compound; symmetry; system; functional; remark; result
TiSnWO₇; No. 166; -; ML-r2SCAN+rVV10; without LO-TO splitting; top optical phonon 956 cm-1
TlAsS₂; No. 2; -; ML-rev-vdW-DF2; -; estimated band gap 1.19 eV
Ce₃RuSn₆; No. 63; -; ML-DFT (r2SCAN); -; estimated band gap 0.00 eV
Hf₃ZrNi₄(110) slab; No. 25; -; ML-DFT (r2SCAN); -; surface energy 1.99 J/m2
SiP₂O₇; No. 148; Si–P exchange defect, charge: 0; ML-DFT (r2SCAN); -; energy to exchange two nearby atoms 2.37 eV
Rb₂ZnGeS₄; No. 70; temperature: 300; ML-r2SCAN+rVV10; -; mean lattice thermal conductivity with one isotope of each element at 300 K by the Boltzmann equation in r2SCAN 0.82 W/(m K)
Co₃Ni₁₂Al(101) slab; No. 123; -; ML-r2SCAN+rVV10; -; work function 4.68 eV
Y₂Bi₃Ir₂O₁₂; No. 12; -; ML-DFT (r2SCAN); -; shear modulus 72 GPa